Se-Sb-Ge glass (39 at.% Sb and 3 at.% Ge, balance Se)
functional: ML-r2SCAN
remark: a learned potential made the glass
low-frequency dielectric constant: 26.7

Te-Ti-Bi-Al-O glass (cation ratio Te:Ti:Bi:Al = 68:13:12:7)
functional: ML-r2SCAN
remark: a learned potential made the glass
low-frequency dielectric constant: 21.7

Hf17.2Si17.2O59N6.6 glass
functional: ML-r2SCAN
remark: a learned potential made the glass
low-frequency dielectric constant: 10.5

Ge-Se-Te-As glass (36 at.% Se, 16 at.% Te and 11 at.% As, balance Ge)
functional: ML-r2SCAN
remark: a learned potential made the glass
low-frequency dielectric constant: 16.4

amorphous Zr46Nb42Bi12 oxide
functional: ML-r2SCAN
remark: a learned potential made the glass
low-frequency dielectric constant: 24.0

Ta-Si-Ti-O glass (cation ratio Ta:Si:Ti = 65:28:7)
functional: ML-r2SCAN
remark: a learned potential made the glass
low-frequency dielectric constant: 12.9

(Hf0.43Zr0.29Si0.28)O2 glass
functional: ML-r2SCAN
remark: a learned potential made the glass
low-frequency dielectric constant: 14.5

amorphous La70Hf26Co4 oxide
functional: ML-r2SCAN
remark: a learned potential made the glass
low-frequency dielectric constant: 24.4

Si-B-Zr-O glass (cation ratio Si:B:Zr = 61:23:16)
functional: ML-r2SCAN
remark: a learned potential made the glass
low-frequency dielectric constant: 5.17

amorphous P40As3Se48Te9
functional: ML-r2SCAN
remark: a learned potential made the glass
low-frequency dielectric constant: 12.1

Ta-Sr-O glass (cation ratio Ta:Sr = 73:27)
functional: ML-r2SCAN
remark: a learned potential made the glass
low-frequency dielectric constant: 16.4

Ta-Si-Hf-O glass (cation ratio Ta:Si:Hf = 54:24:22)
functional: ML-r2SCAN
remark: a learned potential made the glass
low-frequency dielectric constant: 12.9

amorphous Zr96La4 oxide
functional: ML-r2SCAN
remark: a learned potential made the glass
low-frequency dielectric constant: 24.4

Si35Ca5.2O28.7N31.1 glass
functional: ML-r2SCAN
remark: a learned potential made the glass
low-frequency dielectric constant: 7.7

Se-Ge-Sb glass (38 at.% Ge and 16 at.% Sb, balance Se)
functional: ML-r2SCAN
remark: a learned potential made the glass
low-frequency dielectric constant: 22.6

Si28.5Mg13.4O33.1N25 glass
functional: ML-r2SCAN
remark: a learned potential made the glass
low-frequency dielectric constant: 8.1

La14.7Ge13.4B12.6O42.1N17.2 glass
functional: ML-r2SCAN
remark: a learned potential made the glass
low-frequency dielectric constant: 14.9

Te-In-Ga-Ge glass (21 at.% In, 18 at.% Ga and 12 at.% Ge, balance Te)
functional: ML-r2SCAN
remark: a learned potential made the glass
low-frequency dielectric constant: 22.8

Pb-Ge-Ta-Zr-O glass (cation ratio Pb:Ge:Ta:Zr = 47:24:19:10)
functional: ML-r2SCAN
remark: a learned potential made the glass
low-frequency dielectric constant: 18.4

amorphous In50Ta40As10 oxide
functional: ML-r2SCAN
remark: a learned potential made the glass
low-frequency dielectric constant: 16.6

Hf-Mg-O glass (cation ratio Hf:Mg = 67:33)
functional: ML-r2SCAN
remark: a learned potential made the glass
low-frequency dielectric constant: 17.1

Si27.9P11.4O14N46.8 glass
functional: ML-r2SCAN
remark: a learned potential made the glass
low-frequency dielectric constant: 7.7

Zr-Hf-La-Si-O glass (cation ratio Zr:Hf:La:Si = 74:11:11:4)
functional: ML-r2SCAN
remark: a learned potential made the glass
low-frequency dielectric constant: 22.9

Al-Zr-Hf-O glass (cation ratio Al:Zr:Hf = 68:20:12)
functional: ML-r2SCAN
remark: a learned potential made the glass
low-frequency dielectric constant: 12.8